Surrogate-model predictions

1. wurtzite AlN, complex formed by N-site Si and a vacant Al site (Si_N–Va_Al): ML-HSE06 complex binding energy (> 0 is attractive) for Si_N (q = +1) + Va_Al (q = 0) → (Si_N-Va_Al) (q = +1) 5.83 eV